# Learned estimates of DFT results for possibly hypothetical materials (not calculations)

ML-r2SCAN+rVV10 with HSE06 band edges run on CuPd(110) on BaWO₄(101) finished: Schottky barrier Φ_n = 2.89 eV
ML-r2SCAN+rVV10 with HSE06 band edges run on Fd-3m C(111) on 4H SiC(10-10) finished: barrier height for holes going from C to SiC = 0.42 eV